Predictions of a model fitted to DFT:

According to ML-r2SCAN+rVV10, arsenene monolayer on a 1T-TaSe<sub>2</sub> electrode has a unrelaxed work of separation of 0.3 J/m².

At the ML-r2SCAN+rVV10 level, monolayer ZrSe3 on Cu(110) shows a unrelaxed work of separation of 1.6 J/m².

At the ML-r2SCAN+rVV10 level, BiOI monolayer on an Au (110) electrode shows a unrelaxed work of separation of 0.5 J/m².

According to ML-r2SCAN+rVV10, antimonene monolayer on a Ta (111) electrode has a unrelaxed work of separation of 5.3 J/m².

At the ML-r2SCAN+rVV10 level, GeSe monolayer on a Rh (110) electrode shows a unrelaxed work of separation of 4.5 J/m².

At the ML-r2SCAN+rVV10 level, WS<sub>2</sub> monolayer on a Ru (10-11) electrode shows a unrelaxed work of separation of 1.6 J/m².

According to ML-r2SCAN+rVV10, MoSi<sub>2</sub>N<sub>4</sub> monolayer on a NbS<sub>2</sub> electrode has a unrelaxed work of separation of 0.3 J/m².

According to ML-r2SCAN+rVV10, Sb<sub>2</sub>Te<sub>3</sub> monolayer on a Td-MoTe<sub>2</sub> electrode has a unrelaxed work of separation of 0.3 J/m².

At the ML-r2SCAN+rVV10 level, monolayer PbI2 on Ag(111) shows a unrelaxed work of separation of 0.4 J/m².

According to ML-r2SCAN+rVV10, Bi<sub>2</sub>Te<sub>3</sub> monolayer on a NiAl (110) electrode has a unrelaxed work of separation of 1.0 J/m².

According to ML-r2SCAN+rVV10, ZrS<sub>3</sub> monolayer on a Cd (10-10) electrode has a unrelaxed work of separation of 0.4 J/m².

At the ML-r2SCAN+rVV10 level, monolayer SnS2 on Td-MoTe2 shows a unrelaxed work of separation of 0.2 J/m².

At the ML-r2SCAN+rVV10 level, monolayer HfS2 on Td-WTe2 shows a unrelaxed work of separation of 0.3 J/m².

According to ML-r2SCAN+rVV10, WSe<sub>2</sub> monolayer on a Cu (111) electrode has a unrelaxed work of separation of 0.8 J/m².

At the ML-r2SCAN+rVV10 level, BiOBr monolayer on a ZrN (100) electrode shows a unrelaxed work of separation of 0.9 J/m².

At the ML-r2SCAN+rVV10 level, monolayer SnSe on Ag(110) shows a unrelaxed work of separation of 0.9 J/m².

According to ML-r2SCAN+rVV10, GaS monolayer on a Ta (110) electrode has a unrelaxed work of separation of 5.0 J/m².

At the ML-r2SCAN+rVV10 level, monolayer MoS2 on NiSi2(111) shows a unrelaxed work of separation of 0.4 J/m².

At the ML-r2SCAN+rVV10 level, arsenene monolayer on an Ir (110) electrode shows a unrelaxed work of separation of 3.4 J/m².

According to ML-r2SCAN+rVV10, ZrSe<sub>2</sub> monolayer on an Ag (100) electrode has a unrelaxed work of separation of 0.9 J/m².

At the ML-r2SCAN+rVV10 level, ZrS<sub>2</sub> monolayer on a HfN (100) electrode shows a unrelaxed work of separation of 2.2 J/m².

According to ML-r2SCAN+rVV10, WSSe monolayer (S side down) on a HfTe<sub>2</sub> electrode has a unrelaxed work of separation of 0.3 J/m².

According to ML-r2SCAN+rVV10, monolayer MoSi2N4 on CoSi2(111) has a unrelaxed work of separation of 0.3 J/m².

At the ML-r2SCAN+rVV10 level, monolayer HfS2 on Ir(100) shows a unrelaxed work of separation of 2.0 J/m².